Surrogate-model predictions

BaSe (100) with a Nb2Se3 (10-1) overlayer
functional: estimated r²SCAN+rVV10
remark: this method failed a lab check: work of separation
W_sep: 0.44 J/m²

V (110) with a ScSi (001) overlayer
functional: estimated r²SCAN+rVV10
W_sep: 3.51 J/m²